crystal, space group, theory, remark, predicted E_g^dir [eV]
Pb4I3Cl5, P3m1, ML-r2SCAN+rVV10, -, 2.7
calcium neodymium oxide (Ca3Nd4O9), I213, ML-DFT-HSE06, 4f levels left out, 4.9
RbSbS2, C2/c, ML-r2SCAN+rVV10, -, 2.0
lead yttrium oxide (PbY2O4), Pnma, ML-B3LYP, -, 4.3
Li2Ca27Zn8Hf2O40, P-1, ML-DFT-HSE06, -, 4.5
Mo8O23(O2), P1, ML-DFT-HSE06, -, 2.3
RbAsP2S6, Fdd2, ML-DFT-r2SCAN, -, 2.7
silver strontium calcium fluoride (Ag2SrCaF6), R3, ML-DFT-HSE06, -, 4.2
K3AlSe3, P-1, ML-r2SCAN+rVV10, -, 3.0
copper palladium fluoride (CuPd2F6), C2/c, ML-r2SCAN+U, -, 1.3
Nd2VO4(AsO4), I-4m2, ML-DFT-HSE06, 4f levels left out, 5.1
Mg2AlSbO6, R-3, ML-DFT-r2SCAN, -, 4.3